# Values estimated by a neural network for known or invented materials

Within ML-r²SCAN, La$_{2}$Th$_{21}$Si$_{30}$Ge$_{8}$ (space group Imm2) is found to have a bulk resistivity at room temperature of 70 μΩ·cm.
Al$_{2}$Te (space group P$\bar{3}$m1) was studied in ML-r²SCAN, where its bulk resistivity at room temperature equals 17.3 μΩ·cm.
Zr2ScAl6B17 (space group Fm-3m) was studied in ML-GGA-PBEsol, where its bulk resistivity at room temperature equals 11.0 μΩ·cm.
In$_{3}$GeO$_{6}$ (space group Cmc2$_{1}$) was studied in ML-r²SCAN, where its bulk resistivity at room temperature equals 29.0 μΩ·cm.